Surrogate-model predictions

1. 4H-SiC, Ag occupying one Si site as a nearest neighbour of the Mg_Si substitutional defect: surrogate HSE06 (remark: shallow levels aren't counted) location of ε(-1/-2) above the valence band edge 1.22 eV
2. α-quartz SiO2, yttrium on the silicon site beside a copper atom occupying a silicon site: ML-HSE06 (remark: shallow levels aren't counted) (-3/-4) level measured from the valence band maximum 5.74 eV
3. wurtzite AlN (P63mc), Ga in place of one Al atom paired with a Co_i interstitial: ML-predicted HSE06 (remark: shallow levels aren't counted) transition level above valence band (0/-1) 5.04 eV
4. monoclinic Ga2O3, N interstitial immediately neighbouring one Re atom in place of a host Ga atom: surrogate HSE06 (remark: shallow levels aren't counted) thermodynamic +4/+3 level above the valence band 0.6 eV
5. rutile TiO2, vacancy on the Ti site beside S replacing an O atom: ML-predicted HSE06 (remark: shallow levels aren't counted) (+4/+2) level measured from the valence band maximum 1.48 eV
6. silicon, 1NN complex of Cu at an interstitial site with Cu at an interstitial site: surrogate HSE06 (remark: shallow levels aren't counted) (+1/0) level measured from the valence band maximum 0.67 eV
7. monoclinic ZrO2, Ga occupying one Zr site next to substitutional In on the Zr site: estimated HSE06 (remark: shallow levels aren't counted) energy of the 0/-2 transition above the valence band top 1.38 eV
8. HfZrO4 (Pc), K_Hf-H_i pair, an ordered alloy: ML-predicted HSE06 (remark: shallow levels aren't counted) (+2/+1) level measured from the valence band maximum 0.88 eV
9. crystalline InGaZnO4, with Ga and Zn ordered in rows, Sc_In-Y_In pair: ML-predicted HSE06 (remark: shallow levels aren't counted) ε(+1/0) referenced to the valence band edge 0.1 eV
10. alpha-GaN, Re_Ga-Ga_i complex: surrogate HSE06 (remark: shallow levels aren't counted) thermodynamic +2/+1 level above the valence band 2.13 eV
11. wurtzite ZnO, Mg replacing a Zn atom next to N substituting for O: estimated HSE06 (remark: shallow levels aren't counted) ε(0/-1) − E_V 1.56 eV
12. polar orthorhombic HfO2 (Pca21), first-neighbour pair formed by interstitial F and Se on the O sublattice: estimated HSE06 (remark: shallow levels aren't counted) ε(+3/+1) referenced to the valence band edge 1.31 eV